Estimated by a model fitted to DFT

| Crystal | Theory | Remark | Work of separation [J/m²] |
|---|---|---|---|
| Fm-3m Au(100) on I-42d CuGaS2(110) | ML-r²SCAN+rVV10 | this method failed a lab check: work of separation | 1.14 |
| TiSi₂(001) [Fddd] grown on trigonal MgCl₂(0001) | ML-r²SCAN+rVV10 | this method failed a lab check: work of separation | 0.3 |